Properties predicted by machine learning for real and hypothetical materials (not first-principles results):

film of niobium phosphide (101) (I41md) on Te2SO7 (010) (Pmn21) by ML-r2SCAN+rVV10 with HSE06 band edges (remark: this method failed a lab check) → n-type Schottky barrier 1.77 eV
(B,Hg)O_x-inserted amorphous SiO2/HfO2 (inserted cations: 50% B, 50% Hg) by ML-r²SCAN (remark: a learned potential made the glass; this method failed a lab check; the HfO2 is largely crystalline) → V_t shift -0.678 V
Nb12AuSn3 in Pmmm by ML-r2SCAN, quasi-harmonic to first order → α_V/3 at room temperature (r2SCAN) 7.7 ppm/°C
MgCa3Hf2 in P63/mmc, (10-10) surface by an ML model of the study of adsorption in HSE06 (starting from r2SCAN's structures) → E_ads of NH2 (HSE06) -1.52 eV
BiAlO3/LaAl0.25Ga0.75O3 heterojunction on PbTiO3(001) by an ML model of a dielectric-dependent hybrid with spin–orbit coupling (remark: this method failed a lab check) → VBO (BiAlO3 relative to LaAl0.25Ga0.75O3) 0.67 eV
germanium disulphide (GeS2) in I41/acd, Zn-on-Ge substitution (ZnGe) by ML-DD-RSH-CAM (remark: further charges may be stable) → transition level ε(+1/0) measured from the VBM 0.86 eV
MgZnO2 in Pmc21, N on O's site by ML-r2SCAN with HSE06 band edges (remark: further charges may be stable) → transition level ε(+1/0) measured from the VBM 0.91 eV
K3CuTe2 in Pnma by ML-r2SCAN+rVV10 → heat of formation -0.92 eV atom⁻¹
Pr3CuSi3 in Imm2 by ML-HSE06 (remark: 4f levels left out) → estimated E_gap 0.00 eV
amorphous 62TeO2-32BaO-6WO3 (mol%) by ML-r2SCAN+rVV10 (remark: a learned potential made the glass) → formation energy -1.83 eV atom⁻¹
In0.125Ga0.875As/Hg0.5Zn0.5S on GaAs(001) by ML-HSE06 with spin–orbit coupling (remark: this method failed a lab check) → CBO (Hg0.5Zn0.5S relative to In0.125Ga0.875As) -0.57 eV
R-3m Bi2Te3(0001) on R-3m NaErS2(0001) by ML-r2SCAN+rVV10 with HSE06 band edges (remark: 4f levels left out) → VBO (Bi2Te3 relative to NaErS2) -0.71 eV
Ge3Al in P-4m2, Si on Al's site by an ML model of the study of a defect (r2SCAN, against HSE06's band edges) (remark: further charges may be stable) → ΔH_f of the defect at E_F = E_VBM + E_g/2 in its most favorable growth limit 0.51 eV
Pnma Ca2Si(100) on R-3m MgCN2(01-12) by ML-r2SCAN+rVV10 with HSE06 band edges → VBO (Ca2Si relative to MgCN2) 3.74 eV
Cu2Sc2O5 in R3m by ML-r2SCAN, quasi-harmonic to first order → α_V/3 at room temperature (r2SCAN) 6.5 ppm/°C
4H-SiC (000-1) covered by AuCu3 by ML-r2SCAN with HSE06 band edges (remark: this method failed a lab check) → n-type Schottky barrier 1.39 eV
MnGa2Se2S2 in P1, at 300 K by ML-r²SCAN → κ_lat without phonon-isotope scattering 8.2 W/(m·K)
amorphous Hf49Y35Zr16 oxide by ML-r2SCAN+rVV10 (remark: a learned potential made the glass) → formation energy -3.77 eV atom⁻¹
La7Y2Sb2Pd2 in P1 by ML-LDA → rigidity modulus 20.2 GPa
interface between BiRe and alumina by ML-r²SCAN (remark: a learned potential made the glass) → unrelaxed work of separation 0.15 J/m²
La8AgSb2 in Immm by ML-r²SCAN → ħω_p 2.32 eV
C18H20N2O14S2 in P-1 by ML-r2SCAN+rVV10 → effective mass of electrons 5.9 m₀
Ca2TeO2F2 in P2/c by ML-HSE06 → estimated E_gap 2.98 eV
Ba0.5Pb0.5HfO3/barium titanate heterojunction on SrTiO3(001) by an ML model of a dielectric-dependent hybrid with spin–orbit coupling (remark: this method failed a lab check) → CBO (BaTiO3 relative to Ba0.5Pb0.5HfO3) -0.90 eV